Surrogate-model predictions

| formula | symmetry | system | method | remark | result |
|---|---|---|---|---|---|
| 4H-SiC | P63mc | Cl on C's site next to O on C's site | surrogate hybrid DFT (HSE06) | - | E_b for Cl(C)[+1] + O(C)[0] ⇌ (Cl(C)–O(C))[+1] (energy released on pairing) 1.3 eV |
| monoclinic ZrO₂ | - | Re–Y defect pair (Re(Zr)–Y(Zr)) | ML-predicted hybrid DFT (HSE06) | - | E_b for Re(Zr)[+3] + Y(Zr)[-1] ⇌ (Re(Zr)–Y(Zr))[+2] (energy released on pairing) 0.71 eV |
| monoclinic HfO₂ | P2₁/c, monoclinic | C–Ni defect pair (C(Hf)–Niᵢ) | ML-predicted hybrid DFT (HSE06) | shallow levels aren't counted | (+3/+2) CTL above the VBM 1.2 eV |
| sapphire (Al₂O₃) | - | Hf–K defect pair (Hf(Al)–Kᵢ) | ML-hybrid DFT (HSE06) | - | E_b for neutral defects (energy released on pairing) 2.09 eV |